According to ML-r2SCAN+rVV10 with HSE06 band edges, palladium(001) on top of lanthanum indate (100) (orthorhombic perovskite type) has a barrier height Φ_Bn of 2.00 eV. At the ML model of a learned potential level, non-crystalline Ge0.31Sb0.07Te0.62 shows a specific mass of 5.54 g/cm³. At the ML-r2SCAN+rVV10 level, Ba4ZrS6 (R-3c) shows a ΔH_f of -2.33 eV per atom. According to ML-DFT-r2SCAN, AuIn2 on α-Ga2O3(0001) has an interfacial energy γ of 1.15 J/m^2. At the ML-r2SCAN+rVV10 level, Re(0001) on MgGa2O4(001) (spinel structure) (remark: this method failed a lab check) shows a work of separation (WoS) of 1.10 J/m^2. According to ML-RPBE, FeRu4Ga3(100) (Im-3m) has a DFT (RPBE) adsorption energy for H* of -0.53 eV. According to ML-DFT-r2SCAN, a neutral calcium monovacancy (VCa) in CaLa3Ce3ScC12 (Cm) (Ca-rich regime) has a defect formation energy of 2.34 eV. According to ML-r2SCAN+U, Li2Mg2W2O9(10-13) (P3c1) (from the bulk band edges) has an ionization potential of 7.93 eV. According to ML-r2SCAN+U, a neutral oxygen monovacancy (VO) in Sr2PdZrO6 (P2_1/c) (O-rich regime) has a defect formation energy of 2.89 eV. At the ML model of a dielectric-dependent hybrid + spin-orbit coupling level, the strontium stannate/strontium hafnate interface grown on NdScO3(001) (remark: this method failed a lab check) shows a valence band offset ΔE_v (positive if lower in SrHfO3) of -0.18 eV. According to ML-DFT-r2SCAN, Mg4MoAl3 (I422) has a ΔH_f of -0.01 eV per atom. At the ML-DFT-r2SCAN level, V2Fe3Sb2(0001) (R3m) shows a work function of 4.04 eV. According to ML-DFT-r2SCAN, ScCdICl4O8 (P-31c) (calculated at 300 K) has an isotopically pure κ_ph of 1.35 W/m-K. According to an ML model of the study of adsorption in HSE06+D4 (starting from r2SCAN+rVV10's structures), the (104) surface of Nb4Zn3Ag9 (I4/mmm) has a HSE06-D4 adsorption energy of CO of -2.37 eV. At the ML-r2SCAN with HSE06's shift level, amorphous Zr55Si31Ba14 oxide (remark: a learned potential made the glass; this method failed a lab check) shows an estimated Tauc band gap of 5.44 eV. According to ML-r2SCAN on a learned potential's paths, nickel diffusion via vacancies in Zn3GaNi19Sn7Pd7 (R3m) (path: the easiest) has a migration barrier of 0.95 eV. According to an ML model of a dielectric-dependent hybrid + spin-orbit coupling, β-Al1.25Ga0.75O3/β-Al1.5In0.25Ga0.25O3 on β-AlIn0.5Ga0.5O3(−201) (remark: this method failed a lab check) has a valence band offset ΔE_v (positive if lower in β-Al1.5In0.25Ga0.25O3) of -0.03 eV. According to ML-DFT-r2SCAN, Mo3CrRh4 (I4/mmm) has an estimated VBM–CBM gap of 0.00 eV. At the ML-DFT-HSE06 level, TaSeN (I4_1md) shows an estimated VBM–CBM gap of 0.82 eV. At the ML-DFT-HSE06 level, Si on N's site in Sc2Ga3N5 (P63mc) (remark: further charges may be stable) shows an E(0/-) - E_VBM of 1.46 eV. At the ML-DFT-r2SCAN level, Sr5InMoRu3 (Cmcm) shows a ΔH_f of 0.00 eV per atom. At the ML-DFT-HSE06 level, Mg2FeTeO6 (P1) shows an ε_inf of 3.56. At the ML-r2SCAN+rVV10 level, Al5InBiTe10 (P2_1/c) shows an electron band mass of 2.20 m_0. According to ML-DFT-r2SCAN, CaHgTe2As2S3 (Imm2) has an ε_inf of 12.9.